Estimates for ideal, clean interfaces

orthorhombic YAlO₃ (100)/rhombohedral LaAlO₃ (11-20) by estimated r2SCAN+rVV10 → work of interfacial separation 3.77 J/m^2
Cmce CoGe2(111) on I41/amd YSi2(101) by estimated r2SCAN+rVV10 → work of interfacial separation 2.23 J/m^2
trigonal Ag₂F (01-11)/cubic TiC (100) by estimated r2SCAN+rVV10 → work of interfacial separation 1.78 J/m^2
Fm-3m CdF2(111) on P63/mmc MoS2(0001) by estimated r2SCAN+rVV10 → work of interfacial separation 0.27 J/m^2
trigonal Ti₃O (0001)/bcc Cs (111) by estimated r2SCAN+rVV10 → work of interfacial separation 0.82 J/m^2
P63/mmc PtSb(10-10) on F-43m AlAs(110) by estimated r2SCAN+rVV10 (remark: this method failed a lab check: work of separation) → work of interfacial separation 1.35 J/m^2
hexagonal MoSe₂ (0001)/rhombohedral MgB₉N (0001) by estimated r2SCAN+rVV10 → work of interfacial separation 0.45 J/m^2
Sn (100) on PtCoO₂ (11−20) (delafossite structure) by estimated r2SCAN+rVV10 (remark: this method has passed no lab check, and failed one on pairs that react) → work of separation (WoS) 1.96 J/m^2
cubic Mo₃Ga (110)/face-centered cubic Ag (110) by estimated r2SCAN+rVV10 → work of interfacial separation 3.33 J/m^2
bcc Na (100)/tetragonal CsAgO (110) by estimated r2SCAN+rVV10 (remark: this method failed a lab check: work of separation) → work of interfacial separation 0.48 J/m^2
P63/mmc Ti3Al(10-10) on I4/mcm Ta2Ni(110) by estimated r2SCAN+rVV10 → work of interfacial separation 4.86 J/m^2
cubic NbC (100)/tetragonal PbTiO₃ (100) by estimated r2SCAN+rVV10 (remark: this method failed a lab check: work of separation) → work of interfacial separation 1.38 J/m^2
hexagonal Sm (0001)/monoclinic ZrS₃ (001) by estimated r2SCAN+rVV10 (remark: this method failed a lab check: work of separation) → work of interfacial separation 2.57 J/m^2
Ti (0001) on Pb-terminated PbTiO₃ (100) (tetragonal perovskite structure) by estimated r2SCAN+rVV10 (remark: this method failed a lab check: a work of adhesion's change between two substrates) → work of separation (WoS) 1.97 J/m^2
P4/nmm HfSiS(001) on P42/mnm CrO2(100) by estimated r2SCAN+rVV10 → work of interfacial separation 0.62 J/m^2
Pm-3m YMg(100) on Pm-3m RbCaF3(100) by estimated r2SCAN+rVV10 (remark: this method failed a lab check: work of separation) → work of interfacial separation 0.79 J/m^2
Fm-3m CdF2(111) on P-3m1 SnS2(0001) by estimated r2SCAN+rVV10 → work of interfacial separation 0.33 J/m^2
rhombohedral MgB₉N (0001)/trigonal SrMg₂Sb₂ (0001) by estimated r2SCAN+rVV10 → work of interfacial separation 0.94 J/m^2
body-centered tetragonal In (101)/antifluorite Na₂Te (110) by estimated r2SCAN+rVV10 (remark: this method failed a lab check: work of separation) → work of interfacial separation 0.45 J/m^2
Fm-3m Al(111) on P-43m Cu3TaSe4(110) by estimated r2SCAN+rVV10 (remark: this method failed a lab check: work of separation) → work of interfacial separation 0.79 J/m^2
hexagonal LaCu₂ (0001)/trigonal Ti₂O (10-10) by estimated r2SCAN+rVV10 → work of interfacial separation 3.58 J/m^2
orthorhombic ZrPtGe (100)/trigonal Sc₂C (0001) by estimated r2SCAN+rVV10 → work of interfacial separation 3.38 J/m^2
cubic SrMg (111)/α-Al (100) by estimated r2SCAN+rVV10 → work of interfacial separation 1.67 J/m^2
tetragonal WB (001)/tetragonal Ba₄As₂O (001) by estimated r2SCAN+rVV10 (remark: this method failed a lab check: work of separation) → work of interfacial separation 0.96 J/m^2